Crystal & Space group & System & Functional & Remark & Result \\
\hline
Al4V3 & I4/mmm & - & ML-r²SCAN & - & bulk modulus 127 GPa \\
fcc indium metal & - & isolated Se solute atom & ML-r²SCAN & - & heat of solution from its element 0.02 eV \\
Cu(ClO3)2 & P21 & (001) surface, from the bulk band edges & ML-HSE06 & - & ionization potential 9.06 eV \\
amorphous Al0.82Sc0.12Zr0.06O0.266N0.843 & - & - & ML-r2SCAN+rVV10 & a learned potential made the glass & Young's modulus 201 GPa \\
(10-12)-oriented Ga2Ti surface & P6422 & - & ML-r²SCAN & - & work function 4.23 eV \\
GaN4PZn2 & I-4 & - & ML-DD-r2SCANH & - & estimated band gap 4.46 eV \\
SrZn2As2(10-11)/Cu2CdSiSe4(110) interface & - & - & ML-r2SCAN+rVV10 & this method failed a lab check & work of separation 0.49 J/m² \\
Er5Ga3 deposited on GaN(10-10) & - & - & ML-r2SCAN with HSE06 band edges & this method failed a lab check; 4f levels left out & electron barrier 0.78 eV \\
AlDy3S7Sc & P63 & - & ML-r2SCAN+rVV10 & - & shear modulus 37.9 GPa \\
amorphous Si50H39N11 at 2.088 g/cm³ & - & - & ML-r2SCAN+rVV10 & a learned potential made the glass & formation energy -0.05 eV/atom \\
Au2Cd2S3 & F222 & - & ML-r²SCAN & - & hole mass 0.82 m_e \\
Mg7Zn7GeTe11Se4 & P21/c & Sb on Se's site, in the growth that favours it most & ML-r2SCAN+rVV10 with HSE06 band edges & further charges may be stable & formation energy with Fermi level in mid gap 1.04 eV \\
(11-1)-oriented F6MoSr surface & P2/c & - & ML-r2SCAN+U & - & ionization potential 6.55 eV \\
HfOSe & P4/nmm & temperature: 300 & ML-r2SCAN+rVV10 & - & mean lattice thermal conductivity with one isotope of each element at 300 K by the Boltzmann equation in r2SCAN 12.7 W/(m K) \\
AlSiY2 & Amm2 & - & ML-r²SCAN & - & plasma frequency 3.09 eV \\
(102)-oriented CdRaS2 surface & Pnma & - & ML-r²SCAN & - & ionization potential 4.64 eV \\
amorphous Si0.76Al0.13B0.11O1.462N0.279 & - & - & ML-r2SCAN+rVV10 & a learned potential made the glass & Young's modulus 87 GPa \\
NbGe2(10-10)/CaO(100) interface & - & - & ML-r2SCAN+rVV10 with HSE06 band edges & this method failed a lab check & electron barrier 1.73 eV \\
(0001)-oriented AlGe2 surface & P6222 & - & ML-r²SCAN & - & work function 4.44 eV \\
LaYInGaTe4 & C2 & - & ML-HSE06 & - & electronic permittivity 11.0 \\
AlBiO3 & Pnma & oxygen vacancy hopping, ion charge: -2, path: the easiest & ML-r2SCAN on a learned potential's paths & - & migration barrier 0.62 eV \\
Ca2GaO6Sb & I4/m & gallium antisite on the antimony site, at the allowed chemical potentials that minimize its formation energy & ML-r2SCAN with HSE06 band edges & further charges may be stable & formation energy with Fermi level in mid gap 1.66 eV \\
Cs2FeIn3O7 & P63/mmc & - & ML-r2SCAN+U & - & shear modulus 46.9 GPa \\
BeCoCuLiTe4 & Fddd & - & ML-HSE06+D3 & - & estimated band gap 0.00 eV \\
GaMn5N2NiZn2 & R3m & - & ML-r²SCAN & - & estimated band gap 0.00 eV \\
H11NO5Ti6 & P1 & - & ML-r2SCAN+rVV10 & - & estimated band gap 0.13 eV \\
FeNb4Ru2 & I4/mmm & - & ML-r²SCAN & - & shear modulus 75 GPa \\
GeNbO5Rb & Pna21 & - & ML-r²SCAN & - & energy of formation -2.42 eV per atom \\
interface of AlAs with InP, pseudomorphic on GaAs(001) & - & - & ML-HSE06+SOC & this method failed a lab check & electron barrier from the first layer into the second -0.30 eV \\
P6/mmm VB2(10-11) on Fdd2 Sr3P4(110) & - & - & ML-r2SCAN+rVV10 with HSE06 band edges & this method failed a lab check & electron barrier 0.58 eV \\
Ni3Bi3TaTi2O14 & P321 & - & ML-G0W0 with spin-orbit coupling & - & estimated band gap 3.21 eV \\
interface of GaAs1−xPx (x = 0.1875) with AlAs1−xPx (x = 0.375), pseudomorphic on GaP(110) & - & - & ML-HSE06+SOC & this method failed a lab check & electron barrier from the first layer into the second -0.47 eV \\